Estimated by a model fitted to DFT

4H SiC(0001)B on P63/m Ba4Ta2O9(0001)
functional: surrogate r2SCAN+rVV10
interface separation energy: 1 J m-2

hexagonal Cr2AlC(0001)/orthorhombic RbO(001) interface
functional: surrogate r2SCAN+rVV10
remark: this method failed a lab check: work of separation
interface separation energy: 0.6 J m-2

TaN(10-10) (P-6m2)/hexagonal VP(10-10) interface
functional: surrogate r2SCAN+rVV10
interface separation energy: 1.4 J m-2

cubic NiAl(110)/rhombohedral NiS(11-20) interface
functional: surrogate r2SCAN+rVV10
interface separation energy: 1.9 J m-2

Pnma FeB(210) on C2221 BaNb2O6(001)
functional: surrogate r2SCAN+rVV10
remark: this method failed a lab check: work of separation
interface separation energy: 1.4 J m-2

Fm-3m Ag(111) on P4/nmm BaZrN2(001)
functional: surrogate r2SCAN+rVV10
remark: this method failed a lab check: work of separation
interface separation energy: 0.9 J m-2

tetragonal HgI2(001)/orthorhombic AlO2H(100) interface
functional: surrogate r2SCAN+rVV10
interface separation energy: 0.3 J m-2

cubic CaS(100)/trigonal Nd2O2S(0001) interface
functional: surrogate r2SCAN+rVV10
interface separation energy: 0.6 J m-2

Cmcm FeAl6(001) on Pm-3m ZrRu(110)
functional: surrogate r2SCAN+rVV10
interface separation energy: 3.5 J m-2

cubic Cs(100)/monoclinic Sc2Si2O7(010) interface
functional: surrogate r2SCAN+rVV10
remark: this method failed a lab check: work of separation
interface separation energy: 0.5 J m-2

rhombohedral SrCN2(01-12)/rhombohedral BiAlO3(11-20) interface
functional: surrogate r2SCAN+rVV10
interface separation energy: 1.4 J m-2

hexagonal La(0001)/cubic Cs2PbCl6(111) interface
functional: surrogate r2SCAN+rVV10
remark: this method failed a lab check: work of separation
interface separation energy: 2.4 J m-2

cubic TiIr3(100)/rhombohedral Bi2Te3(0001) interface
functional: surrogate r2SCAN+rVV10
remark: this method failed a lab check: work of separation
interface separation energy: 2 J m-2

monoclinic Ni5Ge3(100)/hexagonal SrPd5(0001) interface
functional: surrogate r2SCAN+rVV10
interface separation energy: 3.4 J m-2

hexagonal Re(0001)/tetragonal VNi3(001) interface
functional: surrogate r2SCAN+rVV10
interface separation energy: 6.1 J m-2

rhombohedral PtTe(0001)/orthorhombic Sr2Ta2O7(010) interface
functional: surrogate r2SCAN+rVV10
remark: this method failed a lab check: work of separation
interface separation energy: 0.4 J m-2